# Learned estimates of DFT results for materials that may not exist

[ML-hybrid DFT (HSE06)] ZnLi2SiTe4 in I-4, #82: predicted band gap = 2.37 eV
[ML-DFT (r2SCAN)] NbZr4N2 in I4/mmm, #139: plasma frequency = 3.87 eV
[ML-r2SCAN+rVV10] RbLiMoO4 in Cc, (100) surface: surface energy = 0.42 J/m2
[ML-HSE06 + SOC] junction between In0.4375Ga0.5625As and Al0.625Ga0.375As0.6875P0.3125, coherently strained to (001)-oriented GaAs (remark: this method failed a lab check): hole barrier from the first layer into the second = 0.61 eV